# Machine-learning estimates for materials that may not exist (not simulated directly)

In₂₀Pt₃Rh₁₆Au [P2/m, monoclinic] was studied in ML-r2SCAN meta-GGA, where its modulus of rigidity (G) equals 52 GPa.

Within ML-r2SCAN meta-GGA, CuZn₃Ga [Cmcm, orthorhombic] is found to have a modulus of rigidity (G) of 40.9 GPa.